tetragonal F12NaRb4Tl3 in I4/mmm by ML-DFT (r2SCAN) → electron effective mass m* 0.8 m_e